* triclinic Zr23S32 (P1, #1): ML-r2SCAN ΔE_f -1.8 eV/atom